| Compound | Symmetry | Method | Remark | Result |
|---|---|---|---|---|
| In2SiSe3 | P-1 | ML-r2SCAN and r2SCAN+rVV10 | - | ion-clamped dielectric constant 10 |
| β-In0.25Ga1.75O3/β-Al0.25In0.25Ga1.5O3 on β-Al0.75Ga1.25O3(−201) | - | an ML model of a dielectric-dependent hybrid + spin-orbit coupling | this method failed a lab check | conduction band offset E_c(β-Al0.25In0.25Ga1.5O3) − E_c(β-In0.25Ga1.75O3) 0.2 eV |
| Au2 Ca3 Sn3 | Cmcm, no. 63 | ML-GGA-PBEsol | - | rigidity modulus 29 GPa |
| β-In0.25Al0.75GaO3/β-Ga0.5Al1.5O3 heterojunction on a (−201) β-Al0.25Ga1.75O3 substrate | - | an ML model of a dielectric-dependent hybrid + spin-orbit coupling | this method failed a lab check | valence band offset E_v(β-Al0.75In0.25GaO3) − E_v(β-Al1.5Ga0.5O3) 0.5 eV |
| 74SiO2·26MgO glass | - | ML-r²SCAN | a learned potential made the glass | formation energy E_f -2.9 eV per atom |
| 1L-GaS supported on Al(100) | - | ML-r2SCAN+rVV10 | - | unrelaxed work of separation W_sep 0.3 J m⁻² |
| 1L-SnS2 supported on Mg(0001) | - | ML-r2SCAN+rVV10 | - | unrelaxed work of separation W_sep 7.9 J m⁻² |
| Au1 Cs1 Cu5 P2 | P3m1, no. 156 | ML-r²SCAN | - | ΔH_f -0.2 eV per atom |